Neural-network predictions for real and hypothetical materials (not simulated directly).

Calculations on Rb4ZnP2 in I212121 with ML-r²SCAN+rVV10, quasi-harmonic to first order yield a mean linear thermal expansion coefficient at room temperature from r2SCAN of 27.5 ppm/°C.
With ML-r2SCAN, we obtain for NaLiUSe3 in C2/m, No. 12 an enthalpy of formation of -1.53 eV per atom.
With ML-r²SCAN+rVV10 with HSE06 band edges, we obtain for the Pnma Ru2Si(010)/P63mc BeO(11-20) interface (remark: this method failed a lab check) a φ_Bn of 5.14 eV.
With ML-r²SCAN with HSE06 band edges, we obtain for RuSb on Ge(001) (remark: this method failed a lab check) a φ_Bn of 0.65 eV.